Machine-learning estimates, not calculations

F_As–V_As pair, q = +1 in InGaAs2 (P-4m2) (ordered zinc-blende) was studied in ML-HSE06, where its hopping barrier for long-range diffusion equals 2.38 eV.

Pd migration by the interstitial mechanism in ZrO2 (P21/c) (monoclinic, charge +3) was studied in ML-r2SCAN, where its migration barrier equals 3.34 eV.